Compound, Symmetry, System, Method, E_sol relative to the pure solute element [eV]
Sb, R-3m, dilute In solute, ML-r2SCAN+rVV10, 0.12